Output of a DFT surrogate for possibly hypothetical materials:

Task: estimate the ML-r2SCAN+rVV10 with HSE06 band edges result for the ML PbI2/Pd(100) interface (remark: this method failed a lab check).
Answer: n-type barrier height 1.0 eV

Q: What does ML-r2SCAN meta-GGA give for a Cr3Ga contact on InP(100)?
A: The interfacial energy σ is 1.1 J/m².

Q: What does ML-r2SCAN meta-GGA give for the (010) surface of CoGeOSe [Pca21]?
A: The surface formation energy is 0.2 J/m².

Task: estimate the ML-r2SCAN+U result for Co2(AsO4)I [C2/c].
Answer: bulk modulus B_0 76 GPa